Approximate values from a learned model for known or invented materials.

With ML-r2SCAN+U, we obtain for monoclinic MnNH·NH₃ (P2₁/c) an elastic modulus of 31 GPa.